Surrogate-model predictions

rhombohedral Ti8C5 (01-12)/tetragonal strontium disulfide (001) / ML-estimated r2SCAN+rVV10 (remark: this method failed a lab check: work of separation) / work of separation per unit area: 3.22 J/m^2
tantalum nitride (10-10) (P-6m2)/chalcopyrite copper aluminum ditelluride (001) / ML-estimated r2SCAN+rVV10 (remark: this method failed a lab check: work of separation) / work of separation per unit area: 0.38 J/m^2
tetragonal copper dialuminide (110)/rhombohedral RbHoSe2 (10-14) / ML-estimated r2SCAN+rVV10 (remark: this method failed a lab check: work of separation) / work of separation per unit area: 0.87 J/m^2
cubic ZrRh3 (111)/C15 ScNi2 (111) / ML-estimated r2SCAN+rVV10 / work of separation per unit area: 4.45 J/m^2